Surrogate-model predictions

CuZn (110) on a rutile-structured SiO2 (110) substrate was studied in ML-estimated r2SCAN+rVV10 (remark: this method failed a lab check: a work of adhesion's change between two substrates), where its work of separation equals 0.64 J/m².

P4/nmm InBi(001) on P43212 ZnP2(001) was studied in ML-estimated r2SCAN+rVV10 (remark: this method failed a lab check: work of separation), where its work of separation equals 0.69 J/m².

AlB2-type YbSi2 (11-21) on tetragonal TiAl (110) was studied in ML-estimated r2SCAN+rVV10, where its work of separation equals 2.73 J/m².

Within ML-estimated r2SCAN+rVV10, La (001) on a HfGeO4 (112) substrate (remark: this method failed a lab check: a work of adhesion's change between two substrates) is found to have a work of separation of 2.82 J/m².

rhombohedral Bi2Te3 (0001) on tetragonal BaCu2O2 (100) was studied in ML-estimated r2SCAN+rVV10, where its work of separation equals 0.54 J/m².

Within ML-estimated r2SCAN+rVV10, hexagonal AuSn (10-10) on hexagonal C (0001) is found to have a work of separation of 0.33 J/m².

H-phase Ti2AlN (0001) on B2 PrCd (111) was studied in ML-estimated r2SCAN+rVV10, where its work of separation equals 2.72 J/m².

Within ML-estimated r2SCAN+rVV10, anti-ThCr2Si2-type Gd2BiO2 (001) on cubic PtSn2 (110) is found to have a work of separation of 1.97 J/m².

Pbcn AlTaO4(010) on R-3m YOF(0001) was studied in ML-estimated r2SCAN+rVV10, where its work of separation equals 1.33 J/m².

Within ML-estimated r2SCAN+rVV10, tetragonal TiAlN2 (001) [rock salt (100)] on cubic CuCl (110) (remark: this method failed a lab check: work of separation) is found to have a work of separation of 0.85 J/m².

F-43m ZnTe(100) on F-43m TiCoSb(110) was studied in ML-estimated r2SCAN+rVV10, where its work of separation equals 1.12 J/m².

Im-3m Na(110) on Pm-3m Ti3InN(111) was studied in ML-estimated r2SCAN+rVV10, where its work of separation equals 1.24 J/m².

Cd (0001) on a Ca-terminated CaZrO3 (010) substrate was studied in ML-estimated r2SCAN+rVV10 (remark: this method failed a lab check: a work of adhesion's change between two substrates), where its work of separation equals 0.71 J/m².

Within ML-estimated r2SCAN+rVV10, hexagonal Ru7B3 (10-10) on hexagonal Re (10-10) is found to have a work of separation of 5.26 J/m².

Within ML-estimated r2SCAN+rVV10, body-centered cubic Li (100) on tetragonal TiAl3 (101) is found to have a work of separation of 2.06 J/m².

Within ML-estimated r2SCAN+rVV10, hexagonal Ta2GaC (0001) on orthorhombic YSi (001) is found to have a work of separation of 3.17 J/m².

CaF2-type NiSi2 (111) on rhombohedral MoS2 (0001) was studied in ML-estimated r2SCAN+rVV10 (remark: this method failed a lab check: work of separation), where its work of separation equals 0.37 J/m².

wolframite-type InNbO4 (010) on orthorhombic Ag2GeO3 (010) was studied in ML-estimated r2SCAN+rVV10, where its work of separation equals 1.47 J/m².

hexagonal MnAs (10-10) on hexagonal YSi2 (10-11) was studied in ML-estimated r2SCAN+rVV10, where its work of separation equals 1.32 J/m².

tetragonal TiGa3 (001) on tetragonal InGaSb2 (100) [zincblende (110)] was studied in ML-estimated r2SCAN+rVV10 (remark: this method failed a lab check: work of separation), where its work of separation equals 1.47 J/m².

Cmc21 WP2(010) on Fm-3m Ag(110) was studied in ML-estimated r2SCAN+rVV10, where its work of separation equals 1.46 J/m².

Within ML-estimated r2SCAN+rVV10, Sb (0001) on a WB (112) substrate (remark: this method has passed no lab check, and failed one on pairs that react) is found to have a work of separation of 1.22 J/m².

Within ML-estimated r2SCAN+rVV10, orthorhombic TiSi (210) on cubic ZrC (100) is found to have a work of separation of 2.06 J/m².

Within ML-estimated r2SCAN+rVV10, P63/mmc C(0001) on Pm-3m Pd3Sn(111) is found to have a work of separation of 0.53 J/m².

Within ML-estimated r2SCAN+rVV10, F-43m SiC(110) on Imma Zn2SnO4(010) [spinel (110)] is found to have a work of separation of 4.8 J/m².

Within ML-estimated r2SCAN+rVV10, hexagonal Sr (0001) on B2 HoHg (100) is found to have a work of separation of 1.71 J/m².

Within ML-estimated r2SCAN+rVV10, D0a Cu3Al (100) on cubic LaNi2 (111) is found to have a work of separation of 2.67 J/m².

Within ML-estimated r2SCAN+rVV10, Ag (001) on an AlF3 (10−10) substrate (remark: this method failed a lab check: a work of adhesion's change between two substrates) is found to have a work of separation of 0.25 J/m².

Within ML-estimated r2SCAN+rVV10, monoclinic ZrTe3 (001) on cubic Nb3Sn (100) is found to have a work of separation of 2.03 J/m².

Within ML-estimated r2SCAN+rVV10, marcasite-type NiSb2 (010) on cubic TiRu (100) is found to have a work of separation of 2.98 J/m².

Within ML-estimated r2SCAN+rVV10, foordite SnNb2O6 (100) on cubic K2Se (111) is found to have a work of separation of 0.81 J/m².

Within ML-estimated r2SCAN+rVV10, orthorhombic AlGaN2 (100) [wurtzite (11-20)] on rhombohedral ZnPtF6 (01-12) is found to have a work of separation of 1.69 J/m².